All values below are estimates from a machine-learned model of what the named method would give, not calculations or measurements. Some random noise has been added.

If ML-DFT-HSE06 is used for P_{O}–Al_{In} in cubic indium(III) oxide, the resulting pairing energy (neutral pair from neutral constituents, positive if bound) is about 0.6 eV.
For B substituting for Ge adjacent to N substituting for O in rutile germanium dioxide (P42/mnm), ML-DFT-HSE06 gives the binding energy (positive if they attract) (between neutral defects) as 0.73 eV.
In ML-DFT-HSE06, the binding energy of the complex for neutral pair from neutral constituents (> 0 is attractive) associated with a Pt atom occupying a Ga lattice site next to a Na atom occupying a Ga lattice site in gallium nitride (GaN) is 1.3 eV.
The value we adopt for the ML-DFT-HSE06 binding energy (positive if they attract) (between neutral defects) of As on Sb's site next to Zr on Ga's site in zinc-blende GaSb (F-43m) is 0.6 eV.
Using ML-DFT-HSE06, we find that the association energy for neutral defects (isolated defects minus complex) for the As-Si pair (As_{N}–Si_{Ga}) in wurtzite gallium nitride (P6_3mc) is 0.3 eV.
For reference, the ML-DFT-HSE06 binding energy for sodium occupying one W site next to the carbon adatom in monolayer WS$_{2}$ (remark: all defects neutral) is 0.6 eV.
For the neutral-pair binding energy (positive when the pair is more stable than its separate neutral parts) for a pair of adjacent defects in monolayer MoTe$_{2}$ comprising one silicon atom in place of a host Te atom and the magnesium-on-Te substitution, the ML-DFT-HSE06 value is 1.01 eV.
ML-DFT-HSE06 puts the defect binding energy (pair and separate parts all uncharged, positive means bound) for the oxygen adatom immediately neighbouring an added lithium atom on top of the layer in monolayer MoTe$_{2}$ at about 1.3 eV.
Our ML-DFT-HSE06 estimate of the association energy for neutral defects (positive = bound) for a nearest-neighbor Cuᵢ–Te_N pair in wurtzite gallium(III) nitride is 0.74 eV.
If you need the binding energy (positive if bound) for neutral pair from neutral constituents for Pd on Si's site next to interstitial Pt in 4H-SiC (P63mc), ML-DFT-HSE06 gives 3.6 eV.
ML-DFT-HSE06 | F on O's site next to Zr on Ti's site in tetragonal SrTiO3 (I4/mcm) | pair binding energy (neutral pair from neutral constituents, energy cost of separating the pair) | 1.0 eV
The binding energy of the complex (neutral pair from neutral constituents, positive means attraction) obtained with ML-DFT-HSE06 for the Br–Re complex (Br_{O}–Re_{Si}) in zircon-type hafnium silicate is 5.67 eV.
Property: Eb (neutral pair from neutral constituents, > 0 is attractive); system: the (Mn_Zn + As_O) complex in zinc(II) oxide; ML-DFT-HSE06 value: about 2.45 eV.
Here the binding energy (neutral pair from neutral constituents, > 0 is attractive) for the C–H complex (C_O–Hᵢ) in ceria (cerium(IV) oxide) is given by ML-DFT-HSE06 as about 3.3 eV.
We report the ML-DFT-HSE06 binding energy (positive if they attract) (between neutral defects) for the complex formed by the N self-interstitial and a Pd atom occupying a Si lattice site in sinoite (Si2N2O) as about 2.5 eV.
Density functional theory with ML-DFT-HSE06 puts the E_bind for neutral defects (> 0 is attractive) for an Al–Ni defect pair (Al_Ce–Ni_Ce) in fluorite ceria at 0.2 eV.
For reference, the ML-DFT-HSE06 binding energy of the complex (neutral defects, energy released on pairing) for interstitial Ta next to interstitial Zr in wurtzite AlN (P63mc) is 1.6 eV.
